Properties predicted by machine learning for known or invented materials (not first-principles results):

With ML-r²SCAN, we obtain for titanium dissolved at low concentration in elemental rhodium (space group No. 225) a solution energy relative to the elemental solute of -2.68 eV.
With ML-HSE06, we obtain for a vacancy on the H sublattice in strontium imide (space group No. 62) (remark: further charges may be stable) a (0/1-) thermodynamic transition level above the valence band edge of 1.09 eV.
With ML-r²SCAN, we obtain for Mg2Pt2Zn3 (space group C2/m) a Drude plasma energy ħΩ_p of 6.13 eV.
With ML-RPBE, we obtain for Li2MgGeTe4 (130) (space group No. 82) a RPBE ΔE_ads(*O) of 0.53 eV.
With ML-HSE06+SOC, we obtain for Si0.5Ge0.5/In0.5625Ga0.4375P on Hg0.5625Zn0.4375S0.5Se0.5(110) (remark: this method failed a lab check) a conduction band step from Si0.5Ge0.5 to In0.5625Ga0.4375P of 0.28 eV.
Calculations on non-crystalline Ge–Si–As–S (12 at.% Ge, 11 at.% Si, 44 at.% As and 33 at.% S) with ML-r2SCAN+D3 (remark: a learned potential made the glass) yield a formation energy of -0.16 eV atom⁻¹.
Calculations on amorphous SiO2/HfO2 with an oxide layer of 75% Ti and 25% W with ML-r²SCAN (remark: a learned potential made the glass; this method failed a lab check; the HfO2 is largely crystalline) yield a ΔVt of -0.150 V.
With ML-r2SCAN+U+rVV10, we obtain for the (010) surface of P2FeO3(SO4) (space group No. 57) (from the bulk band edges) an ionization potential of 6.26 eV.
With ML-r²SCAN, we obtain for the (0001) surface of Nd5S4 (space group R-3m) a r2SCAN E_ad(CO) of -2.76 eV.
With ML-r²SCAN, we obtain for Sr5AuAg4 (space group No. 123) a Drude plasma energy ħΩ_p of 5.26 eV.
Calculations on Ba2YTaSe6 (space group No. 14) with ML-r²SCAN yield an electronic part of the relative permittivity (ε_el) of 9.7.
With ML-r2SCAN+rVV10, we obtain for the Re(10-10)/α-In2Se3 monolayer (tetrahedral In down) contact an ideal work of separation (unrelaxed) of 4.63 J/m².